Predictions of a model fitted to DFT for known or invented materials (not first-principles results):

crystal; space group; functional; B_0 [GPa]
HgPbO₂; Imma, orthorhombic; ML-DFT (r2SCAN); 40.1
Ge₁₂H₈N₂O₆U; Cc, monoclinic; ML-r2SCAN+rVV10; 21.9
MoSc₂₄Li₇O₄₈; R3̄, rhombohedral; ML-DFT (r2SCAN); 155
La₃Rb₉Si₁₂O₃₂F₂; P1̄, triclinic; ML-DFT (r2SCAN); 47.2